ML estimates for known or invented materials (not simulated directly)

We ran ML-r²SCAN+rVV10 on monolayer WSi$_2$N$_4$ on a ZrN (100) electrode and found that its rigid work of separation is 0.6 J/m2. We ran ML-r²SCAN+rVV10 on monolayer MoSe2 on Ti2CCl2 and found that its rigid work of separation is 0.3 J/m2. We ran ML-r²SCAN+rVV10 on monolayer HfS$_2$ on a Ti$_2$CCl$_2$ electrode and found that its rigid work of separation is 0.2 J/m2. We ran ML-r²SCAN+rVV10 on monolayer GeS on Pt(111) and found that its rigid work of separation is 2.3 J/m2. When monolayer Bi2Te3 on Td-WTe2 is calculated with ML-r²SCAN+rVV10, the rigid work of separation is 0.2 J/m2. We ran ML-r²SCAN+rVV10 on monolayer arsenene on a Ti (0001) electrode and found that its rigid work of separation is 4.2 J/m2. We ran ML-r²SCAN+rVV10 on monolayer GaS on a ZrSiS electrode and found that its rigid work of separation is 0.3 J/m2. When monolayer α-In2Se3 (tetrahedral In down) on Ir(110) is calculated with ML-r²SCAN+rVV10, the rigid work of separation is 2.7 J/m2. We ran ML-r²SCAN+rVV10 on monolayer ZrSe2 on Sb(01-12) and found that its rigid work of separation is 0.4 J/m2. We ran ML-r²SCAN+rVV10 on monolayer SnSe on a NiSi$_2$ (111) electrode and found that its rigid work of separation is 1.0 J/m2. We ran ML-r²SCAN+rVV10 on monolayer BiOCl on TiTe2 and found that its rigid work of separation is 0.2 J/m2. When monolayer α-In2Se3 (octahedral In down) on Cu(110) is calculated with ML-r²SCAN+rVV10, the rigid work of separation is 1.4 J/m2. We ran ML-r²SCAN+rVV10 on monolayer α-In$_2$Se$_3$ (octahedral In down) on an In (001) electrode and found that its rigid work of separation is 0.5 J/m2. We ran ML-r²SCAN+rVV10 on monolayer InSe on a Rh (100) electrode and found that its rigid work of separation is 1.9 J/m2. When monolayer Sb$_2$Te$_3$ on a Sn (101) electrode is calculated with ML-r²SCAN+rVV10, the rigid work of separation is 0.4 J/m2. We ran ML-r²SCAN+rVV10 on monolayer MoSi$_2$N$_4$ on a Td-WTe$_2$ electrode and found that its rigid work of separation is 0.3 J/m2. When monolayer GaTe on VSe2 is calculated with ML-r²SCAN+rVV10, the rigid work of separation is 0.3 J/m2. When monolayer SnS2 on VN(100) is calculated with ML-r²SCAN+rVV10, the rigid work of separation is 0.9 J/m2. When monolayer PtSe$_2$ on a TaC (100) electrode is calculated with ML-r²SCAN+rVV10, the rigid work of separation is 1.1 J/m2. When monolayer HfS2 on HfTe2 is calculated with ML-r²SCAN+rVV10, the rigid work of separation is 0.2 J/m2. We ran ML-r²SCAN+rVV10 on monolayer GeS on a 1T-TaS$_2$ electrode and found that its rigid work of separation is 0.3 J/m2. When monolayer GaS on a Ti (11-20) electrode is calculated with ML-r²SCAN+rVV10, the rigid work of separation is 6.5 J/m2. When monolayer MoSi$_2$N$_4$ on a Ta (110) electrode is calculated with ML-r²SCAN+rVV10, the rigid work of separation is 0.3 J/m2. We ran ML-r²SCAN+rVV10 on monolayer ZrSe$_3$ on a Ti$_2$CCl$_2$ electrode and found that its rigid work of separation is 0.3 J/m2. We ran ML-r²SCAN+rVV10 on monolayer h-BN on VS2 and found that its rigid work of separation is 0.3 J/m2. When monolayer PtS$_2$ on a ZrSiS electrode is calculated with ML-r²SCAN+rVV10, the rigid work of separation is 0.3 J/m2. We ran ML-r²SCAN+rVV10 on monolayer MoTe$_2$ on a Ni (100) electrode and found that its rigid work of separation is 1.5 J/m2. We ran ML-r²SCAN+rVV10 on monolayer SnSe$_2$ on a TiN (100) electrode and found that its rigid work of separation is 1.2 J/m2. We ran ML-r²SCAN+rVV10 on monolayer antimonene on a VN (100) electrode and found that its rigid work of separation is 0.6 J/m2. When monolayer GaSe on an Ag (100) electrode is calculated with ML-r²SCAN+rVV10, the rigid work of separation is 0.5 J/m2. When monolayer α-In$_2$Se$_3$ (tetrahedral In down) on a Rh (110) electrode is calculated with ML-r²SCAN+rVV10, the rigid work of separation is 2.8 J/m2. We ran ML-r²SCAN+rVV10 on monolayer GaSe on a Rh (110) electrode and found that its rigid work of separation is 1.3 J/m2.